ML estimates for known or invented materials:

| crystal | space group | functional | electronic contribution to the dielectric constant |
|---|---|---|---|
| orthorhombic cesium gold oxide (Cs4AuO5) | Imm2 | ML-hybrid DFT (HSE06) | 3.29 |